These calculated values have been blurred a little, so none is exact.

With exchange and correlation described by approximate DFT (r2SCAN), the segregation energy (from the interior of Ge) for Li_i at the Ge/Si(001) heterointerface (impurity sheet density 0.84×10¹⁴ cm⁻²) is about -0.06 eV.
Within the approximate hybrid DFT (HSE06) approximation, the segregation energy (from the interior of Al0.25Ga0.75As) for the Zn-for-Al or Zn-for-Ga substitution at the heterointerface of Al₀.₂₅Ga₀.₇₅As on (001)-oriented GaAs (impurity sheet density 1.56×10¹⁴ cm⁻²) takes the value 0.02 eV.
The approximate hybrid DFT (HSE06) data give the segregation energy (from the interior of Ge) for Be in place of Ge at the interface of GaAs on Ge(001) (1.55×10¹⁴ per cm²) as -0.6 eV.
Next is F_i at the Ge/Si(001) heterointerface (impurity sheet density 1.69×10¹⁴ cm⁻²), where approximate DFT (r2SCAN) puts the segregation energy (from the interior of Ge) at -0.01 eV.
